Machine-learning estimates, not calculations

Calculations on the (C_O + Zn_Y) complex in bixbyite Y2O3 with estimated DFT-HSE06 yield a binding energy (C_O (q = 0) + Zn_Y (q = -1) → (C_O-Zn_Y) (q = -1), energy cost of separating the pair) of 1.34 eV. Calculations on the (In_Al + O_i) complex in Al1 N1 with surrogate DFT-HSE06 yield a binding energy (E_F at the CBM, energy cost of separating the pair) of 0.23 eV. Calculations on the (Te_Si + N_i) complex in 4H-SiC with surrogate DFT-HSE06 yield a binding energy (neutral pair from neutral constituents, energy cost of separating the pair) of 1.22 eV. With ML-estimated DFT-HSE06, we obtain for the (B_Al + Hf_Al) complex in alpha-Al2O3 [R-3c, #167] a binding energy (B_Al (q = -2) + Hf_Al (q = 0) → (B_Al-Hf_Al) (q = -2), energy cost of separating the pair) of 2.12 eV. With ML-DFT-HSE06, we obtain for the (Mo_Ga + Ti_Ga) complex in β-Ga2O3 a binding energy (neutral pair from neutral constituents, energy cost of separating the pair) of 0.05 eV. Calculations on the (Ge_In + O_i) complex in In1 P1 with estimated DFT-HSE06 yield a binding energy (Ge_In (q = +1) + O_i (q = 0) → (Ge_In-O_i) (q = +1), energy cost of separating the pair) of 0.23 eV. Calculations on the (Fe_i + H_i) complex in Si with estimated DFT-HSE06 yield a binding energy (Fe_i (q = 0) + H_i (q = +1) → (Fe_i-H_i) (q = +1), energy cost of separating the pair) of 0.71 eV.